{"formula": "AlAgTeSe", "sg": "No. 24", "case": "F at the Se position (F_Se)", "xc": "an ML model of the study of a defect (r²SCAN+rVV10, against HSE06's band edges, with one trapped carrier's self-interaction removed)", "remark": "further charges may be stable", "defect's formation energy in mid-gap, under the growth that favours it [eV]": 1.92}
{"formula": "SrMg2GaSnS7", "sg": "P-3", "case": "Sn on Mg's site, in the growth that favours it most", "xc": "ML-r²SCAN with HSE06 band edges", "remark": "further charges may be stable", "formation energy with Fermi level in mid gap [eV]": 0.22}
{"formula": "double perovskite PtZnLa2O6", "case": "Zr at the La position (Zr_La), in the growth environment that most promotes this defect", "xc": "ML-r²SCAN with HSE06 band edges", "remark": "further charges may be stable", "formation energy with Fermi level in mid gap [eV]": 1.84}
{"formula": "SnCa3O", "sg": "No. 221", "case": "Er at the Ca position (Er_Ca), in the growth environment that most promotes this defect", "xc": "ML-r²SCAN with HSE06 band edges", "remark": "further charges may be stable", "formation energy with Fermi level in mid gap [eV]": 0.20}
{"formula": "K3VO3S", "sg": "P21/m", "case": "interstitial Ag, in the growth that favours it most", "xc": "ML-r²SCAN with HSE06 band edges", "remark": "further charges may be stable", "formation energy with Fermi level in mid gap [eV]": 1.24}
{"formula": "CuKGeS3", "sg": "No. 17", "case": "Cu antisite on the K site (Cu_K), in the growth environment that most promotes this defect", "xc": "ML-r²SCAN with HSE06 band edges", "remark": "further charges may be stable", "formation energy with Fermi level in mid gap [eV]": 0.88}
{"formula": "Ge2TeSe", "sg": "No. 6", "case": "S interstitial (S_i)", "xc": "an ML model of the study of a defect (r²SCAN+rVV10, against HSE06's band edges)", "remark": "further charges may be stable", "defect's formation energy in mid-gap, under the growth that favours it [eV]": 1.38}
{"formula": "ZnMg5O6", "sg": "No. 12", "case": "C at the O position (C_O), in the growth environment that most promotes this defect", "xc": "ML-r²SCAN with HSE06 band edges", "remark": "further charges may be stable", "formation energy with Fermi level in mid gap [eV]": 5.90}